# ML estimates for real and hypothetical materials (not calculations)

With ML-r2SCAN meta-GGA, we obtain for AgRuVO6 [Cm] (at 300 K) an isotopically pure lattice thermal conductivity of 2.46 W/(m K).
With ML-r2SCAN meta-GGA, we obtain for the (11-21) facet of dinickel germanide [P-62m] a surface energy of 1.54 J/m².
Calculations on NaH2F3 [Pnma] with ML-r2SCAN meta-GGA yield an electron effective mass of 0.60 electron masses.
Calculations on β-AlGaO3/β-Ga2O3 on β-Al1.25In0.5Ga0.25O3(−201) with an ML model of a dielectric-dependent hybrid with spin–orbit coupling (remark: this method failed a lab check) yield a hole barrier from the first layer into the second of -0.17 eV.